ZrPt2SnP (P4/nmm) / ML-r2SCAN / colour CIELAB (L*): 76.9